compound & method & electron barrier [eV] \\
\hline
W (110)/calcite-structured CaCO3 (10−14) & ML-r²SCAN+rVV10 with HSE06 band edges & 3.24 \\
Ru (0001)/orthorhombic perovskite-structured YAlO3 (001) & ML-r²SCAN+rVV10 with HSE06 band edges & 3.54 \\
Rh (001)/orthorhombic perovskite-structured CaSnO3 (001) & ML-r²SCAN+rVV10 with HSE06 band edges & 1.05 \\
Re (0001)/bismite-structured Bi2O3 (−101) & ML-r²SCAN+rVV10 with HSE06 band edges & 1.32 \\
Tl (0001)/Sr-terminated orthorhombic perovskite-structured SrHfO3 (101) & ML-r²SCAN+rVV10 with HSE06 band edges & 2.74 \\
CuZn(110) on Al2SiO5(101) (andalusite structure) & ML-r²SCAN+rVV10 with HSE06 band edges & 2.83 \\
Ni (001)/ilmenite-structured ZnTiO3 (10−14) & ML-r²SCAN+rVV10 with HSE06 band edges & 1.45 \\
Sc (0001)/rutile-structured SnO2 (101) & ML-r²SCAN+rVV10 with HSE06 band edges & -0.26 \\
Au (111)/orthorhombic perovskite-structured LaInO3 (001) & ML-r²SCAN+rVV10 with HSE06 band edges & 2.22 \\
CuPd(110) on Sb2O3(100) (valentinite structure) & ML-r²SCAN+rVV10 with HSE06 band edges & 1.40 \\
Ag (001)/rock salt-structured LiCl (110) & ML-r²SCAN+rVV10 with HSE06 band edges & 3.73 \\
Al3Sc (111)/orthorhombic perovskite-structured NaTaO3 (001) & ML-r²SCAN+rVV10 with HSE06 band edges & -0.04 \\
Hf (0001)/scheelite-structured LiYF4 (112) & ML-r²SCAN+rVV10 with HSE06 band edges & 3.26 \\
V (110)/rock salt-structured LiF (001) & ML-r²SCAN+rVV10 with HSE06 band edges & 5.02 \\
Pd (001)/rutile-structured MgF2 (101) & ML-r²SCAN+rVV10 with HSE06 band edges & 3.79 \\
Be (0001)/rhombohedral trifluoride-structured AlF3 (01−12) & ML-r²SCAN+rVV10 with HSE06 band edges & 2.52 \\
Bi (0001)/ZrO2 (001) (tetragonal zirconia type) & ML-r²SCAN+rVV10 with HSE06 band edges & 1.27 \\
Cu3Au (111)/ZrO2-terminated cubic perovskite-structured BaZrO3 (001) & ML-r²SCAN+rVV10 with HSE06 band edges & 1.85 \\
Ir (111)/thortveitite-structured Y2Si2O7 (110) & ML-r²SCAN+rVV10 with HSE06 band edges & 3.00 \\
Pb(111) on LiCl(001) (rock salt structure) & ML-r²SCAN+rVV10 with HSE06 band edges & 3.66 \\
TiAl (101)/B-type pentoxide-structured Ta2O5 (111) & ML-r²SCAN+rVV10 with HSE06 band edges & 0.59 \\
Ti(0001) on YF3(001) (β-YF3 structure) & ML-r²SCAN+rVV10 with HSE06 band edges & 3.09 \\
Cu3Au (111)/Zr-terminated orthorhombic perovskite-structured SrZrO3 (010) & ML-r²SCAN+rVV10 with HSE06 band edges & 2.17 \\
Re (0001)/litharge-structured SnO (001) & ML-r²SCAN+rVV10 with HSE06 band edges & -0.17 \\
La (111)/rock salt-structured LiCl (110) & ML-r²SCAN+rVV10 with HSE06 band edges & 2.47 \\
Re(0001) on BaO(110) (rock salt structure) & ML-r²SCAN+rVV10 with HSE06 band edges & 0.32 \\
Pd (111)/olivine-structured BeAl2O4 (101) & ML-r²SCAN+rVV10 with HSE06 band edges & 5.28 \\
Re (0001)/In2O3 (11−20) (corundum type) & ML-r²SCAN+rVV10 with HSE06 band edges & -0.51 \\
Nb (110)/spinel-structured MgAl2O4 (001) & ML-r²SCAN+rVV10 with HSE06 band edges & 2.55 \\
La(001) on BeAl2O4(100) (olivine structure) & ML-r²SCAN+rVV10 with HSE06 band edges & 3.73 \\
Fe(110) on LaOCl(001) (matlockite structure) & ML-r²SCAN+rVV10 with HSE06 band edges & 1.55 \\
Pd (001)/Ca-terminated orthorhombic perovskite-structured CaTiO3 (010) & ML-r²SCAN+rVV10 with HSE06 band edges & 1.63 \\